Surrogate-model predictions

{"formula": "P63/mmc Zr(10-11) on Pbcn Rh2S3(010)", "xc": "surrogate r2SCAN+rVV10", "remark": "this method failed a lab check: work of separation", "work of separation [J/m²]": 4.5}
{"formula": "TiN(100)/AgAlTe2(110) interface", "xc": "surrogate r2SCAN+rVV10", "remark": "this method failed a lab check: work of separation", "work of separation [J/m²]": 0.7}
{"formula": "Ni2B(110)/CaAg(010) interface", "xc": "surrogate r2SCAN+rVV10", "work of separation [J/m²]": 2.6}
{"formula": "In(110)/AuBr(001) interface", "xc": "surrogate r2SCAN+rVV10", "remark": "this method failed a lab check: work of separation", "work of separation [J/m²]": 0.3}
{"formula": "NiSi(001)/ScN(100) interface", "xc": "surrogate r2SCAN+rVV10", "remark": "this method failed a lab check: work of separation", "work of separation [J/m²]": 2.1}
{"formula": "Cu(100)/Th2N2Te(101) interface", "xc": "surrogate r2SCAN+rVV10", "remark": "this method failed a lab check: work of separation", "work of separation [J/m²]": 1.2}
{"formula": "F-43m LiZnP(110) on Pm-3m Ca3SnO(110)", "xc": "surrogate r2SCAN+rVV10", "work of separation [J/m²]": 1}
{"formula": "P-3m1 NiTe2(0001) on R3m GeTe(11-20)", "xc": "surrogate r2SCAN+rVV10", "remark": "this method failed a lab check: work of separation", "work of separation [J/m²]": 0.4}
{"formula": "I4mm Pb2ZrTiO6(100) [perovskite (110)] on I4/mmm PbF4(001)", "xc": "surrogate r2SCAN+rVV10", "work of separation [J/m²]": 1.2}
{"formula": "P-62m Pt2Ge(10-11) on Pn-3m Ag2O(110)", "xc": "surrogate r2SCAN+rVV10", "remark": "this method failed a lab check: work of separation", "work of separation [J/m²]": 2}
{"formula": "Hf3Ge2(110)/4H SiC(11-20) interface", "xc": "surrogate r2SCAN+rVV10", "remark": "this method failed a lab check: work of separation", "work of separation [J/m²]": 3.4}
{"formula": "Ca(111)/Cr(100) interface", "xc": "surrogate r2SCAN+rVV10", "work of separation [J/m²]": 1.7}
{"formula": "P6/mmm LaGa2(10-12) on P4/mmm TaRu(101)", "xc": "surrogate r2SCAN+rVV10", "work of separation [J/m²]": 2.9}
{"formula": "I4/mmm NbPd3(001) on F-43m GaP(100)", "xc": "surrogate r2SCAN+rVV10", "remark": "this method failed a lab check: work of separation", "work of separation [J/m²]": 3.5}
{"formula": "Pb(100)/CaMoO4(001) interface", "xc": "surrogate r2SCAN+rVV10", "remark": "this method failed a lab check: work of separation", "work of separation [J/m²]": 0.4}
{"formula": "Pm-3m SrMg(110) on Pnma TiSi(001)", "xc": "surrogate r2SCAN+rVV10", "work of separation [J/m²]": 1.8}
{"formula": "TiB(101)/KCl(100) interface", "xc": "surrogate r2SCAN+rVV10", "remark": "this method failed a lab check: work of separation", "work of separation [J/m²]": 0.6}
{"formula": "PrCd(110)/CaSe(100) interface", "xc": "surrogate r2SCAN+rVV10", "remark": "this method failed a lab check: work of separation", "work of separation [J/m²]": 0.7}
{"formula": "CuAu(001)/Fe3O4(110) interface", "xc": "surrogate r2SCAN+rVV10", "work of separation [J/m²]": 1.8}
{"formula": "Ti3AlC(100)/Pt2Si(100) interface", "xc": "surrogate r2SCAN+rVV10", "work of separation [J/m²]": 3.5}